Compound, Symmetry, System, Theory, Remark, Result
monoclinic Mo3Ca3Rb2O12, C2/c, -, ML-hybrid DFT (HSE06), -, electronic permittivity 3.21
Sn3TeS2, P-3m1, -, ML-optB86b-vdW, -, energy of formation -0.37 eV per atom
tetragonal Ra4OF6, P4_2/nmc, calculated at 300 K, ML-DFT (r2SCAN), -, isotopically pure lattice thermal conductivity 3.4 W/(m K)
AgAuGa2Te2Se2, C2, -, ML-r2SCAN+rVV10, -, hole mass 0.49 m_e
Ge(001)/Ni2Ga3 interface, -, -, ML-DFT (r2SCAN), -, interface energy 1.06 J/m²
Co5V2, R-3m, (10-10) surface, ML-DFT (r2SCAN), -, work function 4.46 eV
cubic CaO(100)/tetragonal Ba2ZnN2(110) stack, -, -, ML-r2SCAN+rVV10 with HSE06 band edges, -, valence offset (film less substrate) -1.80 eV
hexagonal GaHf2N, P6_3/mmc, -, ML-r2SCAN+rVV10, -, shear modulus 115 GPa
tetragonal Y12Ti3Te6RhS2, P4mm, -, ML-r2SCAN+rVV10, -, shear modulus 43.4 GPa
Bi4PoTe4O, I-43m, -, ML-rev-vdW-DF2, -, estimated band gap 0.16 eV
Au(001) coating on fluorite-structured CaF2(111), -, -, ML-r2SCAN+rVV10 with HSE06 band edges, -, electron barrier 4.62 eV
a-Ga22Ge25Se53, -, -, an ML model of a learned potential, -, density 4.67 g/cm³
ZnO(000-1)/V3B2 interface, -, -, ML-r2SCAN with HSE06 band edges, this method failed a lab check, electron barrier 0.11 eV
InAlP2(110)/WIr interface, -, -, ML-DFT (r2SCAN), -, interface energy 1.04 J/m²
inverse perovskite Sr3GeO, Pnma, strontium-site thulium, ML-r2SCAN+rVV10 with HSE06 band edges, further charges may be stable; 4f levels left out, transition level above valence band (+1/0) 0.71 eV
BaLaAgTe2Se, Cmcm, -, ML-r2SCAN and r2SCAN+rVV10, -, electronic permittivity 7.36